crystal & space group & functional & onset of direct absorption at 10 per μm [eV] \\
\hline
triclinic Bi14H18N4O2 & P-1 & ML-r²SCAN+rVV10 shifted to the HSE06 gap & 1.61 \\
monoclinic Sn7CdBa8O16 & Cm & ML-r²SCAN shifted to the HSE06 gap & 2.59 \\
tetragonal RhMgAgF6 & P4_2nm & ML-r²SCAN shifted to the HSE06 gap & 3.70 \\
orthorhombic ordered K0.5Rb0.5C & Pnma & ML-r²SCAN shifted to the HSE06 gap & 5.67 \\
monoclinic Li4AsTaO6 & C2 & ML-r²SCAN+U shifted to the HSE06 gap & 4.78 \\
monoclinic AgBaI3 & C2/m & ML-r²SCAN+rVV10 shifted to the HSE06 gap & 4.44 \\
orthorhombic YSCl & Pmmn & ML-r²SCAN+rVV10 shifted to the HSE06 gap & 4.51 \\
monoclinic NpIn2Li2Te6 & C2/m & ML-r²SCAN+rVV10 shifted to the HSE06 gap & 1.33 \\
monoclinic Sr3Al2Te6At2Pt & P2_1/c & ML-r²SCAN shifted to the HSE06 gap + spin-orbit coupling & 2.23 \\
cubic BiLiFr2I6 & Fm-3m & ML-r²SCAN shifted to the HSE06 gap + spin-orbit coupling & 2.39 \\
monoclinic C6H6AgBF4N4 & Pc & ML-r²SCAN+rVV10 shifted to the HSE06 gap & 5.03 \\
monoclinic CaV2P2O8 & P2_1/m & ML-r²SCAN+U shifted to the HSE06 gap & 6.40 \\